Rough figures, taken from calculations and perturbed at random.

For the solute–vacancy binding energy E<sub>b</sub> (E<sub>b</sub> > 0 for attraction) of vacancy-assisted diffusion of substitutional Cr on Ti sites in titanium (P6<sub>3</sub>/mmc, no. 194, hcp), approximate r2SCAN meta-GGA yields 0.1 eV.
In the approximate HSE06 hybrid DFT description of a complex of F in an interstitial position and F in an interstitial position in quartz (silica) (P3<sub>2</sub>21, no. 154) (remark: the host may rearrange around F_i–F_i(0); F_i can rearrange into a lower defect), the association energy (neutral defects, energy cost of separating the pair) is 2.16 eV.
When N migration by the vacancy mechanism in MgO (Fm-3m, rock-salt, on O's site, paired with a vacancy of O, charge -1) is treated with approximate r2SCAN meta-GGA, the highest transition state energy for dopant hopping is 5.52 eV.
Approximate HSE06 hybrid DFT predicts the impurity segregation energy (interface minus bulk Si<sub>0.5</sub>Ge<sub>0.5</sub>) for the lithium interstitial defect at the interface formed by Si<sub>0.5</sub>Ge<sub>0.5</sub> on the (001) face of germanium (impurity sheet density 1.55×10¹⁴ cm⁻²) (remark: the alloy is an ordered stand-in) to be about 0.19 eV.
The approximate r2SCAN meta-GGA impurity segregation energy (interface minus bulk Si<sub>0.5</sub>Ge<sub>0.5</sub>) for the sodium interstitial defect at the interface formed by Si<sub>0.5</sub>Ge<sub>0.5</sub> on the (001) face of germanium (impurity sheet density 0.78×10¹⁴ cm⁻²) (remark: the alloy is an ordered stand-in) is -0.1 eV.
Evaluating the impurity segregation energy (interface minus bulk In<sub>0.5</sub>Ga<sub>0.5</sub>As) for the Si-on-Ga or Si-on-In substitutional defect at the interface of In<sub>0.5</sub>Ga<sub>0.5</sub>As on (001) InP (impurity sheet density 1.43×10¹⁴ cm⁻²) (remark: another sort of site lies lower) with approximate r2SCAN meta-GGA gives about 0.04 eV.
The short answer is that the approximate HSE06 hybrid DFT association energy (p-type limit, E<sub>F</sub> = E<sub>v</sub>, energy cost of separating the pair) for a complex of a Zr vacancy defect and H in an interstitial position in zirconium silicate (I4<sub>1</sub>/amd, no. 141) (remark: the host may rearrange around v_Zr–H_i(+2); a lower state of v_Zr–H_i(+2) may be missing; the host may rearrange around v_Zr(+1); a lower state of v_Zr(+1) may be missing) is about 2.0 eV.
